README: all listed values are machine-learned estimates of what the stated method would give and should not be cited as calculations or measurements. Some random noise has been added.

With exchange and correlation described by ML-r2SCAN, the dopant segregation energy (best interface site relative to the semiconductor interior, negative if the interface is preferred) for a single Cu interstitial at the junction of Zr5Ge3 and SiGe(110) (remark: an idealized interface) is -1.6 eV.
The interfacial segregation energy obtained with ML-r2SCAN for Zr at an interstitial site at the junction of Hf4CuSi4 and SiGe(110) (remark: an idealized interface) is -3.9 eV.
Within ML-r2SCAN, the interfacial segregation energy (energy at the preferred interface site, taking the semiconductor interior as zero) for Na at an interstitial site at the buried interface of NiGe-covered Si(111) (remark: an idealized interface) comes to -1.27 eV.
As for one Ge atom in place of a host Si atom at the interface that Si(111) forms with TaCr2 (remark: an idealized interface), the minimum segregation energy (interface minus semiconductor interior, at the most favourable site) with ML-r2SCAN comes out at -0.24 eV.
With ML-r2SCAN, the segregation energy for the Sb_Si substitutional defect in the interfacial region of TaGe2 (CrSi2 type)/Si(110) (remark: an idealized interface) is -1.29 eV.
